Estimates for ideal, clean interfaces

Q: What does ML-predicted r2SCAN+rVV10 give for cubic Ca$_{3}$PN(100)/cubic CsBr(110)?
A: The work of separation (WoS) is 0.4 J m-2.

Task: estimate the ML-predicted r2SCAN+rVV10 result for orthorhombic AlGaN$_{2}$(010) [wurtzite (10-10)]/tetragonal GdVO$_{4}$(110).
Answer: work of separation (WoS) 1 J m-2